| crystal | space group | case | functional | remark | result |
|---|---|---|---|---|---|
| tetragonal Ca2Ti2Ge7O20 | I4/m | - | ML-DFT-r2SCAN | - | energy of formation -2.35 eV/atom |
| Ge2InAsO8 | P-4 | - | ML-G0W0 with spin-orbit coupling | - | predicted band gap 4.64 eV |
| a-HfO2/crystalline Nb3Pt interface, with 2 interfacial O atoms per nm² | - | - | ML-DFT-r2SCAN | a learned potential made the glass; this method failed a lab check | effective work function 3.97 eV |
| triclinic LaSb3O9 | P1 | - | ML-DFT-r2SCAN | - | shear modulus 69 GPa |
| YGa2 (0001) (P6/mmm)/Mo2N (001) (I4_1/amd) interface | - | - | ML-r²SCAN+rVV10 | this method failed a lab check | work of separation 2.92 J/m² |
| largely disordered Rh3Pt on amorphous HfO2 with 2 O/nm² between them | - | - | ML-DFT-r2SCAN | a learned potential made the glass; this method failed a lab check | effective work function 5.28 eV |
| tetragonal Ga7AlSb4As4 (001) | P-42m | from the bulk band edges | ML-r²SCAN+rVV10 | - | ionization energy 4.71 eV |
| KI (100) (Fm-3m) on Sr2Nb2O7 (010) (Cmc2_1) | - | - | ML-r²SCAN+rVV10 with HSE06 band edges | - | valence offset (film less substrate) 1.42 eV |
| monoclinic Y3Au2In4 | C2/m | - | ML-DFT-r2SCAN | - | plasma frequency 3.39 eV |
| trigonal Ac3Al5SnO14 | P321 | - | ML-DFT-r2SCAN | - | energy of formation -3.31 eV/atom |
| tetragonal SrPt2Zn4 (111) | P4_2/mnm | - | ML-DFT-r2SCAN | - | work function 3.44 eV |
| rhombohedral Sn4AgF10 | R-3m | - | ML-PBEsol+U | without LO-TO splitting | top optical phonon 449 cm-1 |
| CoPt3 | P-6m2 | (11-20) surface | ML-DFT-r2SCAN | - | surface energy 1.82 J/m2 |
| rhombohedral Be3InPS3 | R3m | - | ML-r²SCAN+rVV10 | - | hole mass 0.63 m_e |
| MoSeS | R3m | N on S's site | ML-r²SCAN+rVV10 with HSE06 band edges | further charges may be stable | transition level above valence band (0/-1) 0.14 eV |
| cubic FeThTe | F-43m | - | ML-DFT-HSE06 | - | predicted band gap 0.78 eV |
| cubic ScCu | Pm-3m | - | ML-DFT-r2SCAN | - | phonon-limited resistivity at 300 K 18.4 μΩ cm |
| cubic HgZn7Te8 | F-43m | tellurium interstitial migration, path: the easiest | ML-r²SCAN on a learned potential's paths | - | migration barrier 0.20 eV |
| monoclinic NaZrO(PO4) | C2/c | (100)-oriented surface | ML-DFT-r2SCAN | - | ionization energy 6.75 eV |
| trigonal Ca2MgTe2N6 | P3 | - | ML-HSE06 with spin-orbit coupling | - | predicted band gap 2.76 eV |
| MgTiO3 | R3c | interstitial Mg | ML-DFT-HSE06 | further charges may be stable | transition level above valence band (+1/0) 4.49 eV |
| orthorhombic Bi2Sr10Te7 | Imm2 | neutral tellurium-site vacancy, Te-rich | ML-r²SCAN+rVV10 | - | defect formation energy 4.56 eV |
| monoclinic MgMnTi3O8 | C2/m | calculated at 300 K | ML-r²SCAN+U | - | isotopically pure lattice thermal conductivity 7.2 W/(m K) |
| monoclinic In6Ag3SnAs3Se6S2 | P2_1 | - | ML-DFT-r2SCAN | - | shear modulus 15.8 GPa |
| Al0.0625Ga0.9375As/In0.1875Ga0.8125As0.6875Sb0.3125 on Ge(110) | - | - | ML-HSE06+SOC | this method failed a lab check | hole barrier from the first layer into the second -0.63 eV |
| monoclinic Cr5SnS8 | Cm | neutral sulfur-site vacancy, S-rich | ML-r²SCAN+D4 | - | defect formation energy 2.59 eV |
| monoclinic Rb9NaCu2O6 | C2/m | - | ML-DFT-HSE06 | - | predicted band gap 2.40 eV |
| AlInN2 (110) (Pmc2_1) [wurtzite (10-10)] on LaYO3 (100) (Pnma) | - | - | ML-r²SCAN+rVV10 with HSE06 band edges | - | valence offset (film less substrate) 1.28 eV |
| orthorhombic BiMnInO5 | Pbam | - | ML-DFT-HSE06 | - | predicted band gap 2.14 eV |
| triclinic Ta2Te2O11 | P-1 | - | ML-DFT-r2SCAN | without LO-TO splitting | top optical phonon 939 cm-1 |
| Ti3Ga on top of InGaP2 (001) | - | - | ML-DFT-r2SCAN | - | interface energy -0.47 J/m² |
| tetragonal AgCu2PSe4 | I-42m | chromium incorporated on the copper sublattice | ML-r²SCAN with HSE06 band edges | further charges may be stable | transition level above valence band (+1/0) 0.70 eV |